Machine-learning estimates, not calculations

{"formula": "K(110)/C54-type TiSi₂(010) stack", "xc": "ML-predicted r2SCAN+rVV10", "remark": "this method has passed no lab check, and failed one on pairs that react", "work of separation [J/m²]": 1.14}
{"formula": "ZrB₁₂(111) [Fm-3m] on InGaSb₂(001) [P-4m2] [zincblende (100)]", "xc": "ML-predicted r2SCAN+rVV10", "remark": "this method failed a lab check: work of separation", "work of separation [J/m²]": 1.72}
{"formula": "BaMoO₃(110) [Pm-3m] on Mo₃Ga(110) [Pm-3n]", "xc": "ML-predicted r2SCAN+rVV10", "work of separation [J/m²]": 2.48}
{"formula": "PtCoO₂(0001) [R-3m] on W(100) [Im-3m]", "xc": "ML-predicted r2SCAN+rVV10", "work of separation [J/m²]": 7.06}
{"formula": "F-43m GaSb(100) on I-42d MgGeAs2(001)", "xc": "ML-predicted r2SCAN+rVV10", "work of separation [J/m²]": 2.48}
{"formula": "WB₂(0001) [P6₃/mmc] on Ir(110) [Fm-3m]", "xc": "ML-predicted r2SCAN+rVV10", "work of separation [J/m²]": 6.58}
{"formula": "HgIn(01-12) [R-3m] on GeSe(100) [Pnma]", "xc": "ML-predicted r2SCAN+rVV10", "remark": "this method failed a lab check: work of separation", "work of separation [J/m²]": 0.62}
{"formula": "Im-3m Fe(110) on P3121 IrGe4(10-11)", "xc": "ML-predicted r2SCAN+rVV10", "work of separation [J/m²]": 3.37}
{"formula": "YZn(100) [Pm-3m] on RbCl(100) [Fm-3m]", "xc": "ML-predicted r2SCAN+rVV10", "remark": "this method failed a lab check: work of separation", "work of separation [J/m²]": 0.28}
{"formula": "Pnma Ru4Si3(001) on Fm-3m KF(100)", "xc": "ML-predicted r2SCAN+rVV10", "remark": "this method failed a lab check: work of separation", "work of separation [J/m²]": 0.45}
{"formula": "MoSi₂(101) [I4/mmm] on AcH₂(111) [Fm-3m]", "xc": "ML-predicted r2SCAN+rVV10", "work of separation [J/m²]": 1.84}
{"formula": "Cmcm ScGe(111) on Pm-3m YAg(100)", "xc": "ML-predicted r2SCAN+rVV10", "work of separation [J/m²]": 2.11}
{"formula": "Fm-3m Ir(100) on P-4m2 CdZnTe2(100) [zincblende (110)]", "xc": "ML-predicted r2SCAN+rVV10", "remark": "this method failed a lab check: work of separation", "work of separation [J/m²]": 2.3}
{"formula": "NbTe₂(10-1) [C2/m] on CaMg₂Sb₂(10-11) [P-3m1]", "xc": "ML-predicted r2SCAN+rVV10", "remark": "this method failed a lab check: work of separation", "work of separation [J/m²]": 0.33}
{"formula": "AlB₂(0001) [P6/mmm] on Ni₂In₃(0001) [P-3m1]", "xc": "ML-predicted r2SCAN+rVV10", "work of separation [J/m²]": 1.56}
{"formula": "WSi₂(001) [I4/mmm] on GdNbO₄(110) [C2/c]", "xc": "ML-predicted r2SCAN+rVV10", "remark": "this method failed a lab check: work of separation", "work of separation [J/m²]": 1.49}
{"formula": "I-42m V3S(101) on R-3m Bi(01-15)", "xc": "ML-predicted r2SCAN+rVV10", "work of separation [J/m²]": 1.77}
{"formula": "Ge(110) [Fd-3m] on RhF₃(10-14) [R-3c]", "xc": "ML-predicted r2SCAN+rVV10", "work of separation [J/m²]": 2.56}
{"formula": "Re(0001) [P6₃/mmc] on LaZn₅(0001) [P6/mmm]", "xc": "ML-predicted r2SCAN+rVV10", "work of separation [J/m²]": 3.88}
{"formula": "Pm-3m ScAl3(100) on P-3m1 La2O2S(01-11)", "xc": "ML-predicted r2SCAN+rVV10", "remark": "this method failed a lab check: work of separation", "work of separation [J/m²]": 1.22}
{"formula": "Cu₂CdSnTe₄(001) [I-42m] on Ba₂PbO₄(001) [I4/mmm]", "xc": "ML-predicted r2SCAN+rVV10", "work of separation [J/m²]": 0.71}
{"formula": "Fd-3m PrPt2(110) on Fm-3m Pd(110)", "xc": "ML-predicted r2SCAN+rVV10", "work of separation [J/m²]": 3.98}
{"formula": "Pd₃Sn(111) [Pm-3m] on InBi(102) [P4/nmm]", "xc": "ML-predicted r2SCAN+rVV10", "work of separation [J/m²]": 1.6}
{"formula": "BaNb₄O₆(100) [P4/mmm] on Pt₃Si(10-1) [C2/m]", "xc": "ML-predicted r2SCAN+rVV10", "work of separation [J/m²]": 3.13}